ZnRh2O4 (100) (Fd-3m) with a NaCl (100) (Fm-3m) overlayer | ML-r²SCAN+rVV10 | interface dipole -1.0 eV
CoPd2VO6 (Cmmm) | ML-r²SCAN+U | largest atomic moment 2.7 μB
Y3Ir2Al9 (Immm) | ML-r2SCAN | colour CIELAB (L*) 78
Cs2PCl7 (Fm-3m) | ML-r²SCAN with spin–orbit coupling | valence spin splitting coefficient α 0.000 eV Å